Estimates from a network trained on simulations for known or invented materials:

BaLaAu4 [P6/mmm] by ML-r2SCAN → mean linear thermal expansion at 300 K 16.0 ppm/K
amorphous boron phosphorus aluminum oxide (P/(B+P+Al) = 0.26, Al/(B+P+Al) = 0.16) by ML-r2SCAN+rVV10 (remark: a learned potential made the glass) → density 2.15 g/cm³
Ni3Pd [Pm-3m] by ML-r2SCAN → bulk modulus 201 GPa
ReMnB4 [Pmmn] by ML-r2SCAN → formation energy -0.33 eV per atom
K2Ca2Ge2O7 [P-31m] by ML-HSE06 → predicted band gap 5.49 eV
Cr (110) in contact with Na2O (111) by ML-r2SCAN+rVV10 with HSE06 band edges → electron barrier 2.47 eV
PbHfO3/NaTaO3 heterojunction on a (001) K0.5Na0.5TaO3 substrate by an ML model of a dielectric-dependent hybrid+SOC (remark: this method failed a lab check) → hole barrier from the first layer into the second 0.97 eV
Ba0.5Pb0.5ZrO3/Ba0.5Sr0.5ZrO3 heterojunction on a (001) Ba0.5Sr0.5Sn0.25Ge0.75O3 substrate by an ML model of a dielectric-dependent hybrid+SOC (remark: this method failed a lab check) → electron barrier from the first layer into the second 0.44 eV
Ag [Fm-3m], isolated Cr impurity by ML-r2SCAN → heat of solution from its element 0.70 eV
film of cubic MgAg (100) on tetragonal AgInSe2 (101) by ML-r2SCAN+rVV10 (remark: this method failed a lab check) → work of separation 1.37 J/m²
Pnma NiGe(011) on C2/c Ta2O5(100) by ML-r2SCAN+rVV10 with HSE06 band edges (remark: this method failed a lab check) → electron barrier 0.37 eV
In8Ni3Bi4C4N2 [I4/mmm] by ML-r2SCAN → bulk modulus 65 GPa